Estimated by a model fitted to DFT

We ran ML-r2SCAN+rVV10 on a film of hexagonal La(0001) on CaCO₃(0001) (remark: this method failed a lab check: work of separation) and found that its work of separation per unit area is 0.83 J m-2.
When a film of monoclinic Ga₂O₃(100) on AlNbO₄(001) is calculated with ML-r2SCAN+rVV10, the work of separation per unit area is 0.82 J m-2.
We ran ML-r2SCAN+rVV10 on the Ti₂N(101) (anti-rutile structure)/Hf(0001) interface (remark: this method has passed no lab check, and failed one on pairs that react) and found that its interface separation energy is 3.8 J m-2.
We ran ML-r2SCAN+rVV10 on a film of HoN(100) on SnO₂(100) and found that its work of separation per unit area is 1.06 J m-2.
We ran ML-r2SCAN+rVV10 on a film of VN(100) on InTe(100) and found that its work of separation per unit area is 0.77 J m-2.
When a film of cubic CuI(100) on InAs(110) is calculated with ML-r2SCAN+rVV10, the work of separation per unit area is 0.41 J m-2.
We ran ML-r2SCAN+rVV10 on a film of Na(110) on PtSi(100) and found that its work of separation per unit area is 1.66 J m-2.
We ran ML-r2SCAN+rVV10 on P4/nmm BiOI(001) on Fd-3m MgIn2S4(100) and found that its work of separation per unit area is 0.17 J m-2.
We ran ML-r2SCAN+rVV10 on a film of monoclinic MoO₂(010) on Li₂CeP₂(0001) (remark: this method failed a lab check: work of separation) and found that its work of separation per unit area is 0.87 J m-2.
When a film of TaB(010) on CaTi₂O₄(021) is calculated with ML-r2SCAN+rVV10, the work of separation per unit area is 3.86 J m-2.
We ran ML-r2SCAN+rVV10 on the TiAl-ended Ti₃AlC(001) (antiperovskite structure)/Cu₃Au(111) interface (remark: this method has passed no lab check, and failed one on pairs that react) and found that its interface separation energy is 2.98 J m-2.
When a film of PdAs₂(100) on Mo(110) is calculated with ML-r2SCAN+rVV10, the work of separation per unit area is 3.45 J m-2.